Predictions of a model fitted to DFT

ML-r2SCAN+rVV10 run on KS in Pbcn finished: elastic stiffness constant C66 = 12.7 GPa
ML-DFT (r2SCAN) run on CdAgSH in I4mm finished: elastic stiffness constant C66 = 12.1 GPa
ML-DFT (r2SCAN) run on monoclinic Dy2Ge2O7 (dysprosium digermanate) in C2/m finished: elastic stiffness constant C66 = 43.3 GPa
ML-DFT (r2SCAN) run on tetragonal ordered Hf0.5Zr0.5PtCuIn in P-4m2 finished: elastic stiffness constant C66 = 14.3 GPa
ML-DFT (r2SCAN) run on Sc4N2AsS in P2/m finished: elastic stiffness constant C66 = 104.3 GPa
ML-DFT (r2SCAN) run on Ti3Ni2Pt3 in Immm finished: elastic stiffness constant C66 = 116.6 GPa
ML-DFT (r2SCAN) run on tetragonal Mn5CaB2 in I4/mcm finished: elastic stiffness constant C66 = 76.4 GPa
ML-DFT (r2SCAN) run on tetragonal Pd4AuAl5 in P4/mmm finished: elastic stiffness constant C66 = 86.2 GPa
ML-DFT (r2SCAN) run on Ca3Zn4Sn4 in Immm finished: elastic stiffness constant C66 = 32.9 GPa
ML-DFT (r2SCAN) run on tetragonal AuCrGe6 in P4/mmm finished: elastic stiffness constant C66 = 41.4 GPa
ML-DFT (r2SCAN) run on monoclinic SrScAl in P21/m finished: elastic stiffness constant C66 = 27.6 GPa
ML-DFT (r2SCAN) run on triclinic CrTiO4(SeO4) in P1 finished: elastic stiffness constant C66 = 21.4 GPa
ML-DFT (r2SCAN) run on monoclinic AgAl(SeO4)2 in C2/m finished: elastic stiffness constant C66 = 38.8 GPa
ML-r2SCAN+rVV10 run on C4H12AgNSe5 in Cc finished: elastic stiffness constant C66 = 4.6 GPa
ML-DFT (r2SCAN) run on triclinic ordered ZrInCoAs0.5P0.5 in P1 finished: elastic stiffness constant C66 = 62.7 GPa
ML-DFT (r2SCAN) run on Sr10InCu7Si2Sb2 in Cmce finished: elastic stiffness constant C66 = 21.5 GPa